1. trigonal Sb$_2$Te(0001) deposited on orthorhombic Ir$_3$Si$_4$(100): ML-r2SCAN+rVV10 (remark: this method failed a lab check) work of separation 1.31 J/m²
2. tetragonal MoSi$_2$(001) deposited on hexagonal NbSe$_2$(0001): ML-r2SCAN+rVV10 (remark: this method failed a lab check) work of separation 1.11 J/m²
3. cubic AlSb(110) deposited on orthorhombic CaZrO$_3$(010): ML-r2SCAN+rVV10 (remark: this method failed a lab check) work of separation 0.99 J/m²
4. trigonal Te(10$\bar{1}$0) deposited on rhombohedral Sr$_2$NI(10$\bar{1}$4), lattice match 2: ML-r2SCAN+rVV10 (remark: this method failed a lab check) work of separation 0.61 J/m²
5. rhombohedral CaGa$_2$As$_2$(10$\bar{1}$4) deposited on tetragonal SnO$_2$(100): ML-r2SCAN+rVV10 (remark: this method failed a lab check) work of separation 1.21 J/m²
6. orthorhombic WP$_2$(021) deposited on bct In(001): ML-r2SCAN+rVV10 (remark: this method failed a lab check) work of separation 1.37 J/m²
7. rhombohedral NaInSe$_2$(11$\bar{2}$0) deposited on monoclinic La$_2$Si$_2$O$_7$(001): ML-r2SCAN+rVV10 (remark: this method failed a lab check) work of separation 0.81 J/m²
8. fcc Ni(100) deposited on cubic Y$_2$O$_3$(110): ML-r2SCAN+rVV10 (remark: this method failed a lab check) work of separation 1.63 J/m²
9. hexagonal Ti$_2$AlC(0001) deposited on rhombohedral YOF(01$\bar{1}$2): ML-r2SCAN+rVV10 (remark: this method failed a lab check) work of separation 1.48 J/m²
10. α-Al(110) deposited on cubic ScB$_{12}$(100): ML-r2SCAN+rVV10 (remark: this method failed a lab check) work of separation 2.69 J/m²
11. cubic NaBr(100) deposited on monoclinic SrNb$_2$O$_6$(101): ML-r2SCAN+rVV10 (remark: this method failed a lab check) work of separation 0.47 J/m²
12. body-centered cubic Mo(110) deposited on tetragonal CuInS$_2$(110): ML-r2SCAN+rVV10 (remark: this method failed a lab check) work of separation 2.53 J/m²
13. tetragonal Ti$_5$Se$_4$(100) deposited on cubic Si(111), lattice match 4: ML-r2SCAN+rVV10 (remark: this method failed a lab check) work of separation 1.34 J/m²
14. cubic ScPdSb(100) deposited on 2H delafossite AgAlO$_2$(10$\bar{1}$0): ML-r2SCAN+rVV10 (remark: this method failed a lab check) work of separation 1.14 J/m²
15. cubic KMgF$_3$(100) deposited on trigonal HfS$_2$(0001): ML-r2SCAN+rVV10 (remark: this method failed a lab check) work of separation 0.32 J/m²
16. monoclinic Cu$_2$SiSe$_3$(010) deposited on cubic YSe(100): ML-r2SCAN+rVV10 (remark: this method failed a lab check) work of separation 1.29 J/m²